Values estimated by a neural network for known or invented materials (not first-principles results)

## CoBeSi (Pnma)
ML-r2SCAN results
ε2 at 1.25 eV excluding the intraband (Drude) term: 18.2

## Ba3In2Bi3 (C2/m)
ML-r2SCAN+rVV10 results
ε2 at 1.25 eV excluding the intraband (Drude) term: 12.7

## Mg₁₈Te₃₅Pt₂₇ (R3m, no. 160)
ML-r2SCAN+rVV10 results
ε2 at 1.25 eV excluding the intraband (Drude) term: 14.5

## Sr2NiPd3Co4 (P-4m2)
ML-r2SCAN results
ε2 at 1.25 eV excluding the intraband (Drude) term: 28.6

## Ga2PtRh3Au2 (Pc)
ML-r2SCAN results
ε2 at 1.25 eV excluding the intraband (Drude) term: 36.0

## Zr15Sc17Ge24Bi2P4 (R-3m)
ML-r2SCAN results
ε2 at 1.25 eV excluding the intraband (Drude) term: 22.4

## ScCa₃Ge₄ (Pmm2, no. 25)
ML-r2SCAN results
ε2 at 1.25 eV excluding the intraband (Drude) term: 10.6

## ReW₄Si₁₀ (I4/mmm, no. 139)
ML-r2SCAN results
ε2 at 1.25 eV excluding the intraband (Drude) term: 5.93

## V2NiMn (I4/mmm)
ML-r2SCAN results
ε2 at 1.25 eV excluding the intraband (Drude) term: 31.8

## Ti₂PtSc₂ (P4/mbm, no. 127)
ML-r2SCAN results
ε2 at 1.25 eV excluding the intraband (Drude) term: 31.6

## In₃Mn (P6₃/mmc, no. 194)
ML-r2SCAN results
ε2 at 1.25 eV excluding the intraband (Drude) term: 49.9

## Cu6Zn8Si (R-3)
ML-r2SCAN results
ε2 at 1.25 eV excluding the intraband (Drude) term: 27.1

## GaPdNb (P6₃/mmc, no. 194)
ML-r2SCAN results
ε2 at 1.25 eV excluding the intraband (Drude) term: 32.3

## Hf₂InSi₄ (P2/m, no. 10)
ML-r2SCAN+rVV10 results
ε2 at 1.25 eV excluding the intraband (Drude) term: 31.6

## Ba9LiCa3Sn2Au5 (P-62m)
ML-r2SCAN results
ε2 at 1.25 eV excluding the intraband (Drude) term: 19.8

## Pd₆NbW₅ (Immm, no. 71)
ML-r2SCAN results
ε2 at 1.25 eV excluding the intraband (Drude) term: 46.0